Machine-learning estimates, not calculations

Calculations on Mg at a Ga site beside a F_As substitution in zinc-blende GaAs with ML-HSE06 yield a fixed-charge binding energy (q = 0) of 1.35 eV. With ML-predicted HSE06, we obtain for the W_Hf-Cu_i pair in monoclinic HfO2 (P21/c) an equilibrium binding energy at the host's own trapped hole's level of -1.19 eV. Calculations on Fe_int in the 0 charge state in Al2O3 (R-3c) (corundum) with ML-r2SCAN yield a long-range migration barrier of 2.04 eV. With surrogate r2SCAN, we obtain for Cl interstitial [-1] in Y2O3 (bixbyite) a migration barrier of 1.58 eV. With ML-HSE06, we obtain for B on Ga's site next to La on Ga's site in wurtzite GaN a binding energy (attraction positive) for B_Ga(0) + La_Ga(0) → B_Ga–La_Ga(0) of 0.57 eV. With ML-estimated HSE06, we obtain for a complex of Ag on the Hf sublattice and a single Sr atom replacing Hf at nearest-neighbour separation in HfZrO4 (Pc) (an ordered alloy) (remark: shallow levels aren't counted) a ε(-1/-3) referenced to the valence band edge of 1.53 eV. With ML-predicted HSE06, we obtain for substitutional W on the Al site with substitutional Ge on the Al site as its nearest neighbour in wurtzite AlN an association energy for Ge_Al(+1) + W_Al(+2) → Ge_Al–W_Al(+3) of -1.01 eV. Calculations on the nearest-neighbour configuration of a single Ni interstitial and the Si monovacancy in silicon with ML-estimated HSE06 yield a binding energy (positive if they attract) (v_Si(0) + Ni_i(0) → v_Si–Ni_i(0)) of 1.33 eV.